Surrogate-model predictions

compound & symmetry & system & theory & remark & result \\
\hline
HfO2 & Pca21 & first-neighbour pair formed by one Na atom in an interstitial position and Be at a site normally held by Hf & ML-HSE06 & shallow levels aren't counted & E_C − ε(+1/-1) 4.9 eV \\
wurtzite GaN & P63mc & Fe_Ga-Zr_Ga complex & ML-predicted HSE06 & - & binding energy, neutral complex from neutral partners 1.15 eV \\